Provenance: each value below was estimated by a machine-learned model emulating the named method, and none was calculated or measured. Some random noise has been added.

Evaluating the dopant segregation energy (best interface site relative to the semiconductor interior, negative if the interface is preferred) for one Nb atom in an interstitial position at the boundary between Si(111) and a film of Ga (remark: an idealized interface) with ML-predicted r²SCAN gives -2.0 eV.
ML-predicted HSE06 predicts the pairing energy (positive means attraction) for neutral pair from neutral constituents for a complex of Br substituting for Si and Sb substituting for Si in zincblende SiGe (chemically ordered alloy) to be 0.98 eV.
Evaluating the relaxed interfacial work of separation for the Nb(110)/V2C(111) (ζ-Fe2N type) stack with a sheet density of 1.0e15 F atoms per cm² between the layers (remark: not checked against measurements) with ML-predicted r²SCAN gives 1.19 J/m^2.
Our ML-predicted HSE06 estimate of the E_b (neutral defects, positive if bound) for Bi on Ge's site next to interstitial F in diamond-cubic Ge (Fd-3m) is 1.2 eV.
ML-predicted r2SCAN+rVV10 | Al3Sc(111)/Ta2C(0001) (anti-CdI2 type) with 2.8 atoms of O per square nanometre between film and substrate (remark: this method has passed no lab check, and failed one on pairs that react) | relaxed adhesion energy (work per area to split the interface, minimized over which surface keeps the impurity) | 3.2 J/m^2
The pair binding energy (energy of the isolated neutral defects minus that of the neutral pair) that ML-predicted HSE06 assigns to a defect pair in ML MoS2 with one Se atom in place of a host S atom next to a single Cr adatom is 0.0 eV.
Applied to ZrO2-terminated BaZrO3(001) (cubic perovskite type) coated with Sb(0001), with Cr at 3/4 monolayer coverage at the boundary (remark: not checked against measurements), ML-predicted r²SCAN gives the work of separation after relaxation as 0.9 J/m^2.
Within ML-predicted r²SCAN, the bulk-to-interface segregation energy for an interface between a-Ta0.7Ga0.3O2.2 and Si(001) containing S on a host lattice site (remark: an idealized interface; a learned potential made the glass) comes to -0.9 eV.
The pair binding energy (energy cost of separating the pair) for neutral pair from neutral constituents obtained with ML-predicted HSE06 for H on Si's site next to S on Ge's site in zinc-blende SiGe (F-43m, an ordered alloy) is about 2.91 eV.
Result for the Ag_i defect where Ta2Ni meets Si(111) (remark: an idealized interface), ML-predicted r²SCAN level, segregation energy (minimum dopant energy over interface sites minus its energy within the semiconductor): -1.84 eV.
The ML-predicted r²SCAN interfacial work of separation (both surfaces relaxed, impurity retained by the one that binds it more strongly) for the RuAl(110)/Al2O3(100) (β-gallia structure) boundary decorated with Al at an areal density of 3.1 nm^-2 (remark: not checked against measurements) is about 0.6 J/m^2.
For a F_i-Ag_i pair in Cu2O (Pn-3m), the pair binding energy (energy released on pairing) for neutral defects at the ML-predicted HSE06 level of theory is 1.5 eV.
Turning to NiAl(110) on Al-terminated Ti2AlC(0001) (211 MAX type) with N at an areal density of 12.4 nm^-2 between them (remark: not checked against measurements), the ML-predicted r²SCAN interfacial work of separation (both surfaces relaxed, impurity retained by the one that binds it more strongly) amounts to 1.50 J/m^2.
Entry for a tantalum–aluminum defect pair (Ta_i–Al_i) in zinc-blende Si0.5Ge0.5 (ordered mixed crystal): ML-predicted HSE06 binding energy (positive if they attract) (between neutral defects) = 1.1 eV.
The short answer is that the ML-predicted HSE06 binding energy (positive if they attract) (between neutral defects) for the complex formed by a sulfur atom occupying a silicon lattice site and a tungsten atom occupying a silicon lattice site (S(Si)–W(Si)) in zinc-blende SiGe (F-43m, atomically ordered alloy) is 1.68 eV.
Checked the ML-predicted r²SCAN dopant segregation energy (best interface site relative to the semiconductor interior, negative if the interface is preferred) for a single Ag interstitial at the plane of contact between Rh (fcc) and Si(001) (remark: an idealized interface) and got about -1.83 eV.
Entry for one Ag atom in an interstitial position at the buried interface of Lu3Si5-covered Ge(111) (remark: an idealized interface): ML-predicted r²SCAN best-site segregation energy = about -2.40 eV.
